Calculated results with some random noise added

α-quartz silica, substitutional magnesium on the silicon site complexed with substitutional zirconium on the silicon site / approximate HSE06 hybrid DFT (remark: Mg_Si–Zr_Si(0) has rearranged away from the named sites; the host may rearrange around Mg_Si–Zr_Si(0); the host may rearrange around Mg_Si(+1); a lower state of Mg_Si(+1) may be missing) / binding energy of the complex (Fermi level at the valence band maximum, positive = bound): 1.18 eV
4H-silicon carbide [P63mc], carbon antisite on the silicon site complexed with substitutional vanadium on the silicon site / approximate HSE06 hybrid DFT / binding energy of the complex ((C_Si–vanadium_Si)⁻¹ from C_Si⁰ + vanadium_Si⁻¹, positive = bound): 0.76 eV
hexagonal La2O3 [P-3m1], N on O's site next to N on O's site / approximate HSE06 hybrid DFT (remark: N_O–N_O(+4) may not be converged; the host may rearrange around N_O(+2); a level of N_O–N_O may be missing) / binding energy of the complex ((N_O–N_O)⁺⁴ from N_O⁺² + N_O⁺², positive = bound): 3.43 eV
monoclinic HfO2 [P21/c], Mg on Hf's site next to Nb on Hf's site / approximate HSE06 hybrid DFT / binding energy of the complex ((Mg_Hf–Nb_Hf)⁻³ from Mg_Hf⁻² + Nb_Hf⁻¹, positive = bound): -0.18 eV
beta-Ga2O3 [C2/m], S on O's site next to interstitial Ga / approximate HSE06 hybrid DFT / binding energy of the complex ((S_O–Ga_i)⁺¹ from S_O⁰ + Ga_i⁺¹, positive = bound): -0.16 eV
β-silicon nitride, substitutional aluminum on the silicon site complexed with a vacant nitrogen site / approximate HSE06 hybrid DFT / binding energy of the complex (neutral defects, positive = bound): 3.91 eV
C [Fd-3m], Al on C's site next to interstitial C / approximate HSE06 hybrid DFT / binding energy of the complex ((Al_C–C_i)⁰ from Al_C⁻¹ + C_i⁺¹, positive = bound): 3.04 eV
diamond cubic silicon, substitutional tin dopant complexed with a substitutional zinc dopant / approximate HSE06 hybrid DFT / binding energy of the complex ((Sn_Si–Zn_Si)⁰ from Sn_Si⁰ + Zn_Si⁰, positive = bound): 0.52 eV
c-indium oxide, substitutional tungsten on the indium site complexed with substitutional zirconium on the indium site / approximate HSE06 hybrid DFT / binding energy of the complex (neutral defects, positive = bound): -0.4 eV
wurtzite gallium nitride [P63mc], substitutional iron on the gallium site complexed with substitutional tin on the gallium site / approximate HSE06 hybrid DFT / binding energy of the complex ((Fe_Ga–Sn_Ga)⁰ from Fe_Ga⁻¹ + Sn_Ga⁺¹, positive = bound): 0.63 eV
IGZO (InGaZnO4) [P2/m], substitutional lithium on the zinc site complexed with substitutional lithium on the zinc site, ordered alloy / approximate HSE06 hybrid DFT (remark: the host may rearrange around Li_Zn–Li_Zn(0)) / binding energy of the complex (neutral defects, positive = bound): 0.31 eV
HfSiO4 [I41/amd], vacancy of O next to a vacancy of O / approximate HSE06 hybrid DFT (remark: some electrons of v_O(-3) may be the host's own) / binding energy of the complex (Fermi level at the conduction band minimum, positive = bound): -1.11 eV
zinc-blende GaAs [F-43m], N on As's site next to interstitial H / approximate HSE06 hybrid DFT / binding energy of the complex (neutral defects, positive = bound): 1.38 eV
CuAu-I ordered As2GaIn, substitutional sulfur on the arsenic site complexed with substitutional zinc on the gallium site, ordered alloy / approximate HSE06 hybrid DFT / binding energy of the complex (neutral defects, positive = bound): 1.29 eV
α-Al2O3 [R-3c], N on O's site next to a vacancy of O / approximate HSE06 hybrid DFT / binding energy of the complex ((N_O–Va_O)⁰ from N_O⁻¹ + Va_O⁺¹, positive = bound): 0.88 eV
wurtzite zinc oxide, substitutional sulfur on the oxygen site complexed with a vacant oxygen site / approximate HSE06 hybrid DFT / binding energy of the complex ((S_O–Va_O)⁺² from S_O⁰ + Va_O⁺², positive = bound): -0.05 eV
sphalerite zinc selenide, substitutional lithium on the zinc site complexed with substitutional nitrogen on the selenium site / approximate HSE06 hybrid DFT / binding energy of the complex (neutral defects, positive = bound): 0.61 eV
wurtzite AlN [P63mc], Zn on Al's site next to a vacancy of Al / approximate HSE06 hybrid DFT (remark: Zn_Al–v_Al can rearrange into a lower defect; v_Al can rearrange into a lower defect) / binding energy of the complex ((Zn_Al–Va_Al)⁰ from Zn_Al⁻¹ + Va_Al⁺¹, positive = bound): 0.48 eV
h-boron nitride, substitutional silicon on the boron site complexed with substitutional silicon on the boron site / approximate HSE06 hybrid DFT (remark: Si_B–Si_B(-2) has rearranged away from the named sites) / binding energy of the complex ((Si_B–Si_B)⁻² from Si_B⁻¹ + Si_B⁻¹, positive = bound): 0.24 eV
cubic yttrium oxide, substitutional germanium on the yttrium site complexed with substitutional zirconium on the yttrium site / approximate HSE06 hybrid DFT / binding energy of the complex ((Ge_Y–Zr_Y)⁰ from Ge_Y⁻¹ + Zr_Y⁺¹, positive = bound): 0.47 eV
B1 magnesium oxide, substitutional fluorine on the oxygen site complexed with substitutional titanium on the magnesium site / approximate HSE06 hybrid DFT / binding energy of the complex (Fermi level at the valence band maximum, positive = bound): -1.36 eV
zinc-blende GeSi [F-43m], substitutional boron on the silicon site complexed with a vacant silicon site, ordered alloy / approximate HSE06 hybrid DFT (remark: B_Si–v_Si can rearrange into a lower defect; B_Si(-1) can rearrange into a lower defect) / binding energy of the complex ((B_Si–Va_Si)⁰ from B_Si⁻¹ + Va_Si⁺¹, positive = bound): 0.85 eV
zinc-blende indium phosphide [F-43m], phosphorus antisite on the indium site complexed with substitutional silicon on the indium site / approximate HSE06 hybrid DFT / binding energy of the complex (neutral defects, positive = bound): 0.75 eV
Si2N2O [Cmc21], C on N's site next to a vacancy of N / approximate HSE06 hybrid DFT (remark: C_N–v_N(+1) can rearrange into a lower defect; C_N–v_N can rearrange into a lower defect; v_N can rearrange into a lower defect) / binding energy of the complex ((C_N–Va_N)⁺¹ from C_N⁰ + Va_N⁺¹, positive = bound): 0.47 eV
zinc-blende ZnS [F-43m], Ag on Zn's site next to Cl on S's site / approximate HSE06 hybrid DFT / binding energy of the complex (Fermi level in the middle of the gap, positive = bound): 1.12 eV